A machine-learned model estimated all of the following values to approximate the stated functional; they are not calculations or measurements. Some random noise has been added.

Here the segregation energy (energy change on moving the dopant from inside the semiconductor to its most stable interface site) for an interface between BaGe and Si(111) containing interstitial Pd (remark: an idealized interface) is given by ML-r2SCAN as -1.6 eV.
In the ML-HSE06 description of Ru on the Si sublattice and an interstitial Nb atom on neighbouring sites in SiGe, ordered as zinc blende (the real alloy is random), the neutral-pair binding energy (positive when the pair is more stable than its separate neutral parts) is 1.8 eV.
ML-r2SCAN predicts the interface segregation energy for the NiGe/Si(001) interface with a substitutional Se atom (remark: an idealized interface) to be -1.7 eV.
Note that the ML-HSE06 pairwise binding energy for the 1NN complex of substitutional Na on the W site with an added Cl atom on top of the layer in monolayer WSe2 (remark: all defects neutral) is 0.79 eV.
For the neutral-interstitial binding energy for the B interstitial attached to the vacancy-dopant cluster C2V in Ge (Fd-3m), the ML-HSE06 value is 5.6 eV.
Applied to amorphous SiO2 on Ge(001) with substitutional As at the interface (remark: an idealized interface; a learned potential made the glass), ML-r2SCAN gives the interface segregation energy as -0.7 eV.
Question: For one Zr atom in an interstitial position directly beside one W atom in an interstitial position in BeO (P63mc), what is the pair binding energy (energy of the isolated neutral defects minus that of the neutral pair) in ML-HSE06? Answer: 0.2 eV.
As for an interface between Sr5Ge3 (relaxed from COD 8101451) and Si(110) containing the Al_i defect (remark: an idealized interface), the bulk-to-interface transfer energy (dopant energy at the best interface site minus that in the semiconductor) with ML-r2SCAN comes out at -2.6 eV.
For a complex of Bi on the O sublattice and Mo occupying one La site at nearest-neighbour separation in LaAlO3 (R-3c), the pair binding energy (energy of the isolated neutral defects minus that of the neutral pair) at the ML-HSE06 level of theory is 4.0 eV.
For the Rh(001)-on-ThO2(111) (fluorite structure) interface carrying 13.9 atoms of B per square nanometre (remark: not checked against measurements), we find the ML-r2SCAN work of adhesion (energy per area to part the interface into relaxed surfaces, leaving the impurity where the energy is lower) to be about 1.1 J/m².
For a system consisting of the nearest-neighbour pair of an extra Cr atom on the monolayer and one Al atom in place of a host Mo atom in monolayer MoSe2, the ML-HSE06 pairing energy (isolated neutral defects minus neutral pair, positive if bound) is 2.5 eV.
In ML-r2SCAN, the relaxed separation energy per unit area associated with an interface holding C at a dose of 5.5e14 cm^-2 between NiAl(110) and TiO2-ended SrTiO3(001) (cubic perovskite structure) (remark: not checked against measurements) is 0.9 J/m2.
The neutral-pair binding energy (positive when the pair is more stable than its separate neutral parts) for the 1NN complex of the Cu interstitial with a single Ru atom replacing Si in SiGe, ordered as zinc blende (the real alloy is random), according to ML-HSE06, is about 1.5 eV.
For the complex formed when interstitial Ta joins a cluster of one Ga substituted next to a vacancy in silicon, the neutral-interstitial binding energy at the ML-HSE06 level of theory is about 3.2 eV.
ML-r2SCAN predicts the work of separation (relaxed separated slabs minus the joined interface, per unit area, with the impurity on its preferred side) for an interface holding 0.43 ML of O between Ru(0001) and ZrO2(-111) (baddeleyite structure) (remark: not checked against measurements) to be 0.85 J/m².
Result for an interface holding Cl at 0.45 monolayer coverage between Ru(0001) and La2SiO5(-101) (X1 oxyorthosilicate structure) (remark: this method failed a lab check: a work of adhesion's change between two substrates), ML-r2SCAN+rVV10 level, work of separation: 0.7 J/m2.
The ML-r2SCAN result for the energy of segregation (dopant at the optimal interface site minus dopant in the semiconductor) of an extra Mn atom between lattice sites at the junction of Ta and Ge(110) (remark: an idealized interface) is about -4.4 eV.
